Formula & Space group & Method & Result \\
\hline
Mo(110)/Pb-terminated tetragonal perovskite-type PbTiO₃(100) interface & - & ML-r2SCAN+rVV10 with HSE06 band edges & electron barrier 0.69 eV \\
trigonal GaGeY & P3m1, No. 156 & ML-r²SCAN & shear modulus 48.1 GPa \\